Estimated by a model fitted to DFT

Formula; Theory; Ideal work of separation (W_sep) [J/m²]
P42/n Nb3Si(100) on Im-3m Nb(100); ML-estimated r²SCAN+rVV10; 4.09